Learned estimates of DFT results for materials that may not exist:

We ran ML-r2SCAN+rVV10 on a neutral vacancy on the Ag sublattice in AgCd2GaS4 [Pmn21, no. 31] (in the silver-rich limit) and found that its formation enthalpy is 1.40 eV.
We ran ML-DFT (r2SCAN) on a neutral vacancy on the O sublattice in tellurium trioxide (TeO3) [P-1, no. 2] (in the oxygen-rich limit) and found that its formation enthalpy is 1.68 eV.
When a neutral vacancy on the S sublattice in Mg8MnCd2S11 [P-1, no. 2] (in the sulfur-rich limit) is calculated with ML-r2SCAN+rVV10, the formation enthalpy is 3.79 eV.
When a neutral N vacancy in Co4GaN5 [I-4] (N-rich) is calculated with ML-DFT (r2SCAN), the formation enthalpy is 0.81 eV.
We ran ML-DFT (r2SCAN) on a neutral vacancy on the Rb sublattice in RbTl2AlF6 [R-3m, no. 166] (in the rubidium-rich limit) and found that its formation enthalpy is 5.89 eV.
When a neutral vacancy on the Pt sublattice in CaPtO3 [Pnma, no. 62] (in the platinum-rich limit) is calculated with ML-DFT (r2SCAN), the formation enthalpy is 4.21 eV.
We ran ML-DFT (r2SCAN) on a neutral P vacancy in CuPS3 [P42/mnm] (P-rich) and found that its formation enthalpy is 2.39 eV.
We ran ML-DFT (r2SCAN) on a neutral vacancy on the N sublattice in Sn3BN5 [P21/m, no. 11] (in the nitrogen-rich limit) and found that its formation enthalpy is 0.63 eV.